Surrogate-model predictions

{"compound": "zinc-blende CdTe", "system": "one H atom in an interstitial position next to a single Li atom replacing Cd", "method": "surrogate HSE06", "fixed-charge binding energy for Li_Cd(-1) + H_i(+1) → Li_Cd–H_i(0) [eV]": 0.64}